ML-r2SCAN predicts that W3B4 (Cmmm) has a volume-specific absorption cross-section σ_abs/V of a small sphere in H₂O (700–1350 nm) of 2.69 μm²/μm³.
ML-r2SCAN predicts that Y5RuSn3 (P6_3/mcm) has a volume-specific absorption cross-section σ_abs/V of a small sphere in H₂O (700–1350 nm) of 6.16 μm²/μm³.
ML-r2SCAN gives Zr3Ni2Ru (P4/mmm) a volume-specific absorption cross-section σ_abs/V of a small sphere in H₂O (700–1350 nm) of 5.83 μm²/μm³.
ML-r2SCAN gives Y2Pt4ZnSi3 (P-4m2) a volume-specific absorption cross-section σ_abs/V of a small sphere in H₂O (700–1350 nm) of 6.70 μm²/μm³.